# Neural-network predictions for materials that may not exist (not simulated directly)

We ran ML-r2SCAN+rVV10 shifted to the HSE06 gap on C₁₂H₁₆AgNO₂Cr in P2₁, monoclinic and found that its refractive index in the long-wavelength limit is 1.8.

When Li₂Se in Fm3̄m, cubic is calculated with ML-r2SCAN shifted to the HSE06 gap, the refractive index in the long-wavelength limit is 2.0.

We ran ML-r2SCAN shifted to the HSE06 gap with spin–orbit coupling on Rb₁₃Ca₃BiCl₂₂ in P2₁, monoclinic and found that its refractive index in the long-wavelength limit is 1.6.

We ran ML-r2SCAN shifted to the HSE06 gap on NbP₂O₇ in Pm, monoclinic and found that its refractive index in the long-wavelength limit is 1.8.

When Li₆NpO₆ in R3̄m, rhombohedral is calculated with ML-r2SCAN shifted to the HSE06 gap, the refractive index in the long-wavelength limit is 1.8.

When RbTlFeCl4 in P-1 is calculated with ML-r2SCAN+U+rVV10 shifted to the HSE06 gap, the refractive index in the long-wavelength limit is 1.8.

We ran ML-r2SCAN+rVV10 shifted to the HSE06 gap on AgHoTe₂ in R3̄m, rhombohedral and found that its refractive index in the long-wavelength limit is 3.1.

We ran ML-r2SCAN shifted to the HSE06 gap on Li18At6IN3Cl2 in P-3 and found that its refractive index in the long-wavelength limit is 2.0.

We ran ML-r2SCAN shifted to the HSE06 gap on InB₅O₈(OH)₂ in C2, monoclinic and found that its refractive index in the long-wavelength limit is 1.7.

When Mg₅Cd₂NiO₈ in P4/mmm, tetragonal is calculated with ML-r2SCAN+U+rVV10 shifted to the HSE06 gap, the refractive index in the long-wavelength limit is 1.9.

When Cs₂CdSe₃ in Cmcm, orthorhombic is calculated with ML-r2SCAN+rVV10 shifted to the HSE06 gap, the refractive index in the long-wavelength limit is 2.2.

We ran ML-r2SCAN shifted to the HSE06 gap on PdTi15Sn4O40 in P-1 and found that its refractive index in the long-wavelength limit is 2.4.

When Al₂SiTe in P4̄m2, tetragonal is calculated with ML-r2SCAN+rVV10 shifted to the HSE06 gap, the refractive index in the long-wavelength limit is 3.1.

When Ba₄ScWReO₁₂ in R3m, rhombohedral is calculated with ML-r2SCAN shifted to the HSE06 gap, the refractive index in the long-wavelength limit is 2.2.

We ran ML-r2SCAN+rVV10 shifted to the HSE06 gap on Ba₆Sr₂Si₅N₁₂ in P1̄, triclinic and found that its refractive index in the long-wavelength limit is 2.2.

When RbAl₃P₆O₂₀ in C222₁, orthorhombic is calculated with ML-r2SCAN shifted to the HSE06 gap, the refractive index in the long-wavelength limit is 1.52.